Estimates for ideal, clean interfaces

## orthorhombic MoO3 (100)/trigonal Sm2O2Se (01-11)
ML-estimated r2SCAN+rVV10 results
work of separation W_sep: 0.77 J m⁻²

## tetragonal IrO2 (110)/tetragonal K2HgO2 (001)
ML-estimated r2SCAN+rVV10 results
remark: this method failed a lab check: work of separation
work of separation W_sep: 0.66 J m⁻²

## tetragonal Ti4O5 (100)/tetragonal MoSi2 (001)
ML-estimated r2SCAN+rVV10 results
work of separation W_sep: 2.62 J m⁻²

## tetragonal Fe2B (001)/cubic ZrN (100)
ML-estimated r2SCAN+rVV10 results
work of separation W_sep: 2.64 J m⁻²

## cubic NbFeSb (100)/cubic LiCl (100)
ML-estimated r2SCAN+rVV10 results
work of separation W_sep: 0.63 J m⁻²

## cubic FeSi (110)/tetragonal AgInTe2 (110)
ML-estimated r2SCAN+rVV10 results
work of separation W_sep: 1.71 J m⁻²

## cubic VTc (100)/rhombohedral MoB2 (10-14)
ML-estimated r2SCAN+rVV10 results
work of separation W_sep: 4.61 J m⁻²

## rhombohedral Ga3PO7 (11-20)/orthorhombic Ag2GeO3 (001)
ML-estimated r2SCAN+rVV10 results
work of separation W_sep: 2.05 J m⁻²